Surrogate-model predictions

According to ML-predicted HSE, an O–Ag defect pair (O_{Si}–Ag_{Si}) in silicon (Si) (remark: shallow levels aren't counted) has a transition level above valence band (+1/0) of 0.34 eV.
According to surrogate HSE, a H–Y defect pair (H_{i}–Y_{Ga}) in gallium(III) phosphide (GaP) has a binding energy (positive if they attract) (Y_Ga(0) + H_i(-1) → Y_Ga–H_i(-1)) of 0.37 eV.
According to ML-predicted r²SCAN, interstitial vanadium diffusion in rhombohedral yttrium oxyfluoride (charge state 0) has a migration barrier of 2.06 eV.
According to estimated HSE, a Co–vacancy defect pair (Co_{i}–V_{O}) in monoclinic zirconium oxide has a binding energy (positive if they attract) (Fermi level at the conduction band's bottom) of 1.12 eV.
At the ML-HSE level, an O–Mg defect pair (O_{i}–Mg_{Hf}) in monoclinic hafnium dioxide shows a binding energy (positive if they attract) (Mg_Hf(0) + O_i(0) → Mg_Hf–O_i(0)) of 1.41 eV.
According to estimated HSE, Cd on Al's site next to Na on Al's site in wurtzite AlN in P63mc has a binding energy (positive if they attract) (Fermi level at the valence band's top) of 0.17 eV.
At the surrogate HSE level, an O–vacancy defect pair (O_{i}–V_{Al}) in aluminum arsenide (AlAs) (remark: shallow levels aren't counted) shows a transition level above valence band (-2/-3) of 1.68 eV.
At the surrogate HSE level, a Mg–I defect pair (Mg_{Si}–I_{O}) in sinoite (disilicon dinitride oxide) shows a binding energy (positive if they attract) (I_O(+2) + Mg_Si(+1) → I_O–Mg_Si(+3)) of 3.65 eV.
At the estimated HSE level, Sc on Y's site next to W on Y's site in cubic Y2O3 in Ia-3 shows a binding energy (positive if they attract) (Sc_Y(0) + W_Y(+2) → Sc_Y–W_Y(+2)) of 0.26 eV.
At the ML-predicted HSE level, a Sb–Re defect pair (Sb_{C}–Re_{Si}) in 4H-silicon carbide shows a binding energy (positive if they attract) (between neutral defects) of 1.77 eV.
According to ML-predicted HSE, a Ta–Lu defect pair (Ta_{Ga}–Lu_{Ga}) in β-gallia (remark: shallow levels aren't counted) has a transition level above valence band (+2/+1) of 3.31 eV.
At the ML-r²SCAN level, Cu migration by the vacancy mechanism in TaN in P-6m2 (WC-type, on N's site, paired with a vacancy of N) shows a migration barrier of 4.19 eV.
At the estimated r²SCAN level, diffusion of the Hf_{Be}-V_{Be} complex in wurtzite beryllia (charge state -2) shows a migration barrier of 2.47 eV.
According to ML-HSE, interstitial Te diffusion in ordered ferroelectric Hf0.5Zr0.5O2 (charge state +6) has a migration barrier of 2.8 eV.
According to ML-estimated HSE, F on O's site next to interstitial C in bixbyite In2O3 in Ia-3 has a binding energy (positive if they attract) (F_O(+1) + C_i(0) → F_O–C_i(+1)) of 0.38 eV.
At the ML-r²SCAN level, Ni migration by the interstitial mechanism in MoS2 in P63/mmc (bulk 2H, charge +1) shows a migration barrier of 0.74 eV.